Estimated by a model fitted to DFT

| crystal | theory | remark | result |
|---|---|---|---|
| BaTiF6 (11-20) on top of RuSi (100) | surrogate r2SCAN+rVV10 | - | interface separation energy 0.49 J/m2 |
| Cmce KO(010) on P63/mmc InSe(0001) | surrogate r2SCAN+rVV10 | - | interface separation energy 0.35 J/m2 |
| CuZn (110)/Hf-terminated SrHfO3 (101) | surrogate r2SCAN+rVV10 | this method failed a lab check: a work of adhesion's change between two substrates | work of interfacial separation per unit area 1.12 J/m2 |
| trigonal La2O3 (0001) on top of monoclinic BiVO4 (110) | surrogate r2SCAN+rVV10 | - | interface separation energy 0.9 J/m2 |